Estimates for ideal, clean interfaces

Compound; Theory; Work of separation [J/m²]
Cmcm MgTi2O5(001) on Fm-3m Mg2Sn(110); ML-predicted r²SCAN+rVV10; 1.4
tetragonal tin dioxide (110) deposited on orthorhombic platinum dioxide (010); ML-predicted r²SCAN+rVV10; 2
cubic hafnium carbide (100) deposited on hexagonal PtSn (10-10); ML-predicted r²SCAN+rVV10; 1.7
cementite-type Cr3C (010) deposited on monoclinic tantalum diarsenide (20-1); ML-predicted r²SCAN+rVV10; 4.2